Surrogate-model predictions

estimated r2SCAN+rVV10 run on hexagonal NbN(101̄2)/orthorhombic Ba₃P₄(010) junction (remark: this method failed a lab check: work of separation) finished: ideal work of separation (W_sep) = 2 J/m2
estimated r2SCAN+rVV10 run on film of Cu(001) on scheelite-structured HfGeO₄(001) (remark: this method failed a lab check: a work of adhesion's change between two substrates) finished: separation work = 1.1 J/m2
estimated r2SCAN+rVV10 run on Ccce AuSn4(001) on P-3m1 Pr2O3(0001) (remark: this method failed a lab check: work of separation) finished: ideal work of separation (W_sep) = 0.8 J/m2
estimated r2SCAN+rVV10 run on R-3m B(01-12) on R-3m BaTiF6(01-12) finished: ideal work of separation (W_sep) = 1.4 J/m2
estimated r2SCAN+rVV10 run on orthorhombic ZrSi(111)/tetragonal MgF₂(100) junction (remark: this method failed a lab check: work of separation) finished: ideal work of separation (W_sep) = 0.6 J/m2
estimated r2SCAN+rVV10 run on cubic InAs(111)A/orthorhombic InGaN₂(010) [wurtzite (10-10)] junction finished: ideal work of separation (W_sep) = 1.3 J/m2
estimated r2SCAN+rVV10 run on monoclinic Nb₂Se(001)/tetragonal TiAl₃(101) junction finished: ideal work of separation (W_sep) = 1.8 J/m2
estimated r2SCAN+rVV10 run on trigonal La₂O₂S(011̄1)/rhombohedral NaTmS₂(101̄4) junction finished: ideal work of separation (W_sep) = 1.1 J/m2
estimated r2SCAN+rVV10 run on hexagonal MoC(112̄0)/orthorhombic Ir₂Si(010) junction finished: ideal work of separation (W_sep) = 4.2 J/m2
estimated r2SCAN+rVV10 run on monoclinic Cu₆Sn₅(100)/cubic YB₆(110) junction finished: ideal work of separation (W_sep) = 1.8 J/m2
estimated r2SCAN+rVV10 run on tetragonal MoB(001)/hexagonal WC(101̄0) junction finished: ideal work of separation (W_sep) = 4.9 J/m2
estimated r2SCAN+rVV10 run on hexagonal Cd(0001)/hexagonal NiSb(101̄0) junction finished: ideal work of separation (W_sep) = 1.1 J/m2